Within ML-r2SCAN, IrCuW2 [#25] is found to have a resistivity times mean free path along worst axis of 20.5 ×10⁻¹⁶ Ω m².
Pd2RuSc6 [#189] was studied in ML-r2SCAN, where its resistivity times mean free path along worst axis equals 33.3 ×10⁻¹⁶ Ω m².
Within ML-r2SCAN, Y2Ge5 [#65] is found to have a resistivity times mean free path along worst axis of 60 ×10⁻¹⁶ Ω m².
Rh2CrMn9Zr3Ca2 [#71] was studied in ML-r2SCAN, where its resistivity times mean free path along worst axis equals 46.0 ×10⁻¹⁶ Ω m².
Pt2AgCuVSc3 [#166] was studied in ML-r2SCAN, where its resistivity times mean free path along worst axis equals 28.7 ×10⁻¹⁶ Ω m².
ZnCu3Ir6 [#8] was studied in ML-r2SCAN, where its resistivity times mean free path along worst axis equals 24.7 ×10⁻¹⁶ Ω m².
AlGa2Au8 [#12] was studied in ML-r2SCAN, where its resistivity times mean free path along worst axis equals 17.1 ×10⁻¹⁶ Ω m².
Within ML-r2SCAN, MnMg2BaN4 [#31] is found to have a resistivity times mean free path along worst axis of 370 ×10⁻¹⁶ Ω m².
CrCo2B2 [#71] was studied in ML-r2SCAN, where its resistivity times mean free path along worst axis equals 18.8 ×10⁻¹⁶ Ω m².
Within ML-r2SCAN, RhTiLaP2 [#119] is found to have a resistivity times mean free path along worst axis of 54 ×10⁻¹⁶ Ω m².
AuPt2Ir [#166] was studied in ML-r2SCAN, where its resistivity times mean free path along worst axis equals 10.9 ×10⁻¹⁶ Ω m².
Ga2AuPd7 [#139] was studied in ML-r2SCAN, where its resistivity times mean free path along worst axis equals 17.3 ×10⁻¹⁶ Ω m².
Cu2YSiN [#63] was studied in ML-r2SCAN, where its resistivity times mean free path along worst axis equals 22.9 ×10⁻¹⁶ Ω m².
Within ML-r2SCAN, Ca2Sc6Ni3Ge5Ir [#194] is found to have a resistivity times mean free path along worst axis of 88 ×10⁻¹⁶ Ω m².
Sr2Pt3AgAl4 [P-4m2] was studied in ML-r2SCAN, where its resistivity times mean free path along worst axis equals 28.3 ×10⁻¹⁶ Ω m².
Within ML-r2SCAN, ReAg2Mg4Ba [#166] is found to have a resistivity times mean free path along worst axis of 49.5 ×10⁻¹⁶ Ω m².
RhCu2Zr [#71] was studied in ML-r2SCAN, where its resistivity times mean free path along worst axis equals 19.1 ×10⁻¹⁶ Ω m².
Within ML-r2SCAN, Y4PtRh [I422] is found to have a resistivity times mean free path along worst axis of 26.0 ×10⁻¹⁶ Ω m².
Within ML-r2SCAN, Ni3MgRh2Zr3 [#187] is found to have a resistivity times mean free path along worst axis of 19.1 ×10⁻¹⁶ Ω m².
HfSi9Cu2 [#123] was studied in ML-r2SCAN, where its resistivity times mean free path along worst axis equals 53 ×10⁻¹⁶ Ω m².
Pt2Cu6Co [#2] was studied in ML-r2SCAN, where its resistivity times mean free path along worst axis equals 16.0 ×10⁻¹⁶ Ω m².
PdCoZr2 [#12] was studied in ML-r2SCAN, where its resistivity times mean free path along worst axis equals 27.9 ×10⁻¹⁶ Ω m².
Within ML-r2SCAN, AuIr3La2Si4 [#115] is found to have a resistivity times mean free path along worst axis of 53 ×10⁻¹⁶ Ω m².
Within ML-r2SCAN, Ti6AuIn5 [Cmmm] is found to have a resistivity times mean free path along worst axis of 61 ×10⁻¹⁶ Ω m².
CuCrMg14 [#187] was studied in ML-r2SCAN, where its resistivity times mean free path along worst axis equals 18.6 ×10⁻¹⁶ Ω m².
RhPdSi [Pnma] was studied in ML-r2SCAN, where its resistivity times mean free path along worst axis equals 19.9 ×10⁻¹⁶ Ω m².
RhFeZr12Mg4 [#189] was studied in ML-r2SCAN, where its resistivity times mean free path along worst axis equals 35.1 ×10⁻¹⁶ Ω m².
Within ML-r2SCAN, GaAgSr [#62] is found to have a resistivity times mean free path along worst axis of 33.9 ×10⁻¹⁶ Ω m².
Within ML-r2SCAN, Ga2InIr3 [#123] is found to have a resistivity times mean free path along worst axis of 15.2 ×10⁻¹⁶ Ω m².
Within ML-r2SCAN, GaIr3Cu2 [#123] is found to have a resistivity times mean free path along worst axis of 10.5 ×10⁻¹⁶ Ω m².
Within ML-r2SCAN, MnFeHgGa [Cm] is found to have a resistivity times mean free path along worst axis of 20.5 ×10⁻¹⁶ Ω m².
ZnAu4Si [#74] was studied in ML-r2SCAN, where its resistivity times mean free path along worst axis equals 15.2 ×10⁻¹⁶ Ω m².